Learned estimates of DFT results for possibly hypothetical materials (not first-principles results)

Ti$_{5}$Te$_{4}$(110)/SrF$_{2}$(111) interface; ML-r2SCAN+rVV10 (remark: this method failed a lab check); interfacial work of separation: 0.46 J/m2
La$_{3}$Ga$_{4}$PdPt$_{3}$ intermetallic in Pm; ML-r2SCAN meta-GGA; ω$_{p}$: 3.38 eV
AmAlO3 in Imma; ML-HSE06 hybrid DFT; predicted bandgap: 2.43 eV
AuMgF4 in C2/c; ML-r2SCAN+U (remark: without LO-TO splitting); maximum zone-center phonon frequency (no LO-TO splitting): 537 cm^-1
PtOF2 in P21; ML-r2SCAN meta-GGA (remark: without LO-TO splitting); maximum zone-center phonon frequency (no LO-TO splitting): 732 cm^-1
interface of In$_{0.3125}$Ga$_{0.6875}$As$_{0.1875}$Sb$_{0.8125}$ with Al$_{x}$Ga$_{1-x}$Sb (x = 0.8125) grown on GaSb(001); ML-HSE06 + spin-orbit coupling (remark: this method failed a lab check); hole barrier from In$_{0.3125}$Ga$_{0.6875}$As$_{0.1875}$Sb$_{0.8125}$ into Al$_{0.8125}$Ga$_{0.1875}$Sb: 0.32 eV
4H-SiC with an a-Sc$_{0.8}$Ta$_{0.2}$O$_{1.7}$ overlayer; ML-r2SCAN with hybrid band edges (remark: a learned potential made the glass; this method failed a lab check); electron tunneling barrier: 0.50 eV
Y$_{5}$Sn$_{3}$/Si(100) interface; ML-r2SCAN with HSE06 band edges (remark: this method failed a lab check); electron Schottky barrier: 0.15 eV